Q: What does ML-RPBE give for the (10-14) surface of BaTiAs2 (R-3m)?
A: The CO adsorption energy (RPBE) is -0.57 eV.

Task: estimate the ML-r2SCAN meta-GGA result for an amorphous SiO2/HfO2 gate stack with 75% Dy–25% U oxide dipole layer (remark: a learned potential made the glass; this method failed a lab check; the HfO2 is largely crystalline).
Answer: threshold voltage shift -0.263 V

Task: estimate the ML-r2SCAN with HSE06's shift result for amorphous 26.3La2O3·49.6SiO2·24.1Bi2O3 (remark: a learned potential made the glass; this method failed a lab check).
Answer: predicted Tauc gap 3.97 eV

Task: estimate the ML-r2SCAN meta-GGA result for Sr4Ti3Ta2O15 (R-3m).
Answer: G 110 GPa

Q: What does ML-r2SCAN meta-GGA give for amorphous Si60B32C8 (mass density 2.691 g cm⁻³) (remark: a learned potential made the glass)?
A: The static relative permittivity is 21.6.

Q: What does ML-r2SCAN+rVV10 give for Pt2Te3S (P63mc, hexagonal)?
A: The E_f is -0.37 eV per atom.

Q: What does ML-r2SCAN meta-GGA give for a (103)-oriented surface of CaSrAg2S4 (P4/mmm, tetragonal)?
A: The surface energy is 0.49 J/m².

Task: estimate the ML-r2SCAN+rVV10 with HSE06 band edges result for RbHoO2 (0001) [R-3m] deposited on La2O3 (0001) [P-3m1] (remark: 4f levels left out).
Answer: valence band step from La2O3 to RbHoO2 3.87 eV

Q: What does ML-r2SCAN meta-GGA give for La9Ce3O2 (P-3m1)?
A: The E_f is -0.82 eV per atom.

Task: estimate the ML-r2SCAN+rVV10 result for Fr2ReBr6 (Fm-3m, cubic).
Answer: predicted VBM–CBM gap 1.84 eV

Task: estimate the ML-r2SCAN+rVV10 with HSE06 band edges result for C on As's site in Ba3ZnSi4As8 (P63mc) (in the growth that favours it most) (remark: further charges may be stable).
Answer: formation energy for EF in the middle of the band gap 2.10 eV

Task: estimate the ML-HSE06 hybrid DFT result for a (11-3)-oriented surface of Ca4Te2SeS (P2/m, monoclinic) (from the bulk band edges).
Answer: E_vac − E_VBM 4.80 eV

Q: What does ML-r2SCAN+rVV10 give for a neutral missing S atom in Rb2TeS4 (C2/m, monoclinic) (S-rich conditions)?
A: The E_form is 0.54 eV.

Task: estimate the ML-r2SCAN+rVV10 with HSE06 band edges result for Se on Cd's site in CaCd3Se4 (P-43m) (remark: further charges may be stable).
Answer: charge-state transition level (+/0) referenced to the VBM 0.63 eV

Task: estimate the ML-r2SCAN with hybrid band edges result for a-Sc0.9Hf0.1O1.55/InP (remark: a learned potential made the glass; this method failed a lab check).
Answer: ΔEc (Sc0.9Hf0.1O1.55 minus InP) 2.57 eV

Q: What does ML-r2SCAN+rVV10 give for amorphous Si40Ti36Al24 oxynitride with 34% N (remark: a learned potential made the glass)?
A: The density (d) is 3.27 g cm⁻³.

Q: What does ML-r2SCAN+rVV10 give for Sc3MgNbP5 (P63mc)?
A: The G is 66 GPa.

Q: What does ML-r2SCAN meta-GGA give for Rb3Pa4Nb2P15O54 (P-1, triclinic)?
A: The CBM effective mass is 45 m0.

Q: What does ML-r2SCAN+rVV10 give for the (001) surface of CdSO4 (C2/m)?
A: The surface energy is 0.48 J/m².

Task: estimate the ML-r2SCAN meta-GGA result for Ta5WPd2 (Amm2, orthorhombic).
Answer: E_f -0.14 eV per atom

Task: estimate the ML-r2SCAN meta-GGA result for Zr2Ta2C3 (C2/m).
Answer: plasma energy 3.80 eV

Task: estimate the ML-r2SCAN+D3 result for amorphous As54Te31Se15 (remark: a learned potential made the glass).
Answer: ΔE_form 0.10 eV per atom

Task: estimate the ML-HSE06 hybrid DFT result for C on the O site in Ca2Ti3O8 (C2/m, monoclinic) (remark: further charges may be stable).
Answer: charge-state transition level (0/−) referenced to the VBM 2.88 eV

Task: estimate the ML-r2SCAN+U+rVV10 result for RbTlMnBr4 (P21/m).
Answer: CBM effective mass 0.94 m0